La2Zr4C3O3(001) surface [P21/m, #11] by ML-DFT (r2SCAN) -> vacuum work function 2.52 eV